Output of a DFT surrogate for possibly hypothetical materials (not first-principles results):

Co2 Mn13 [Pmma] was studied in ML-r2SCAN meta-GGA, where its crystal binding energy relative to isolated atoms equals 3.43 eV per atom.
Hg2 Tl7 [P-3m1] was studied in ML-r2SCAN+rVV10, where its crystal binding energy relative to isolated atoms equals 2.08 eV per atom.
Within ML-r2SCAN meta-GGA, Ge1 Ir1 Pt1 [P2_1/m] is found to have a crystal binding energy relative to isolated atoms of 5.90 eV per atom.
Au4 F1 Li5 [P6_3/mmc] was studied in ML-r2SCAN+rVV10, where its crystal binding energy relative to isolated atoms equals 3.40 eV per atom.